Machine-learning estimates, not calculations

When interstitial titanium diffusion in Si3N4 in P63/m (β-phase, charge 0) is calculated with ML-predicted r2SCAN, the energy barrier for diffusion (excluding formation) is 0.5 eV.
When a missing Si atom paired with a Cr interstitial in 4H-SiC is calculated with ML-HSE06, the binding energy for v_Si(-1) + Cr_i(+1) → v_Si–Cr_i(0) is 4.2 eV.
When the Mn interstitial immediately neighbouring a single In vacancy in zinc-blende InP in F-43m is calculated with estimated HSE06, the binding energy of the pair in charge state +1 is 2.01 eV.
When Sn interstitial [+2] in GaSb (zinc-blende) is calculated with ML-r2SCAN, the rate-limiting migration barrier is 1.14 eV.